Estimated by a model fitted to DFT

With ML-r2SCAN+rVV10, we obtain for a tin dioxide (101)/SrMg₂Bi₂(0001) junction a work of separation of 1.38 J/m².

With ML-r2SCAN+rVV10, we obtain for F-43m GaAs(110) on I4/m Ba2CaWO6(112) a work of separation of 0.95 J/m².

With ML-r2SCAN+rVV10, we obtain for an Ir₄Si₅(001)/TaNi₃(010) junction a work of separation of 4.92 J/m².

With ML-r2SCAN+rVV10, we obtain for a lithium(110)/FeCo(110) junction a work of separation of 2.21 J/m².

With ML-r2SCAN+rVV10, we obtain for a zinc fluoride (100)/lead telluride (100) junction a work of separation of 0.48 J/m².

With ML-r2SCAN+rVV10, we obtain for a SrHg(110)/PdGa(110) junction a work of separation of 2.13 J/m².

Calculations on an actinium(111)/PtIn₂(111) junction with ML-r2SCAN+rVV10 yield a work of separation of 1.94 J/m².

With ML-r2SCAN+rVV10, we obtain for a platinum manganese (110)/YZn(100) junction a work of separation of 3.39 J/m².

With ML-r2SCAN+rVV10, we obtain for a VTc(111)/lithium(110) junction a work of separation of 2.43 J/m².

With ML-r2SCAN+rVV10, we obtain for a palladium(100)/cubic carbon(110) junction (remark: this method failed a lab check: work of separation) a work of separation of 4.25 J/m².

Calculations on a FeCo(110)/NdMg₂(100) junction with ML-r2SCAN+rVV10 yield a work of separation of 2.89 J/m².

With ML-r2SCAN+rVV10, we obtain for an yttrium niobate (22-1)/copper cadmium germanium sulfide (010) junction a work of separation of 0.66 J/m².

Calculations on the CuPd(110)/wurtzite-structured gallium nitride (10−10) interface with ML-r2SCAN+rVV10 (remark: this method failed its lab check) yield a work of separation of 2.18 J/m².

With ML-r2SCAN+rVV10, we obtain for P63/mmc Zn(0001) on P6/mmm HfB2(0001) a work of separation of 3.51 J/m².

Calculations on a zirconium monosilicide (001)/Pt₂Te₃(0001) junction with ML-r2SCAN+rVV10 yield a work of separation of 1.25 J/m².

Calculations on I4/mcm Mo5Ge3(101) on P-6m2 WC(11-20) with ML-r2SCAN+rVV10 yield a work of separation of 5.03 J/m².

With ML-r2SCAN+rVV10, we obtain for a TiIr₃(110)/tricalcium tungstate (001) junction (remark: this method failed a lab check: work of separation) a work of separation of 1.96 J/m².

Calculations on a palladium monotelluride (10-11)/Rb₂HgO₂(001) junction with ML-r2SCAN+rVV10 (remark: this method failed a lab check: work of separation) yield a work of separation of 0.3 J/m².

With ML-r2SCAN+rVV10, we obtain for P63/mmc Zr2InN(0001) on Pna21 CdP2(110) (remark: this method failed a lab check: work of separation) a work of separation of 2.66 J/m².

Calculations on a tantalum phosphide (001)/Ca₄P₂O(001) junction with ML-r2SCAN+rVV10 (remark: this method failed a lab check: work of separation) yield a work of separation of 1.8 J/m².

Calculations on the AgMg(110)/V-ended aluminium diboride-structured vanadium diboride (0001) interface with ML-r2SCAN+rVV10 (remark: this method has passed no lab check, and failed one on pairs that react) yield a work of separation of 3.23 J/m².

With ML-r2SCAN+rVV10, we obtain for a lutetium(10-10)/TaIr₃(100) junction a work of separation of 5.38 J/m².

Calculations on an YPd₃(100)/AlInAs₂(112) [zincblende (110)] junction with ML-r2SCAN+rVV10 (remark: this method failed a lab check: work of separation) yield a work of separation of 2.28 J/m².

With ML-r2SCAN+rVV10, we obtain for a NaRhO₂(10-14)/CuRhO₂(01-12) junction a work of separation of 2.54 J/m².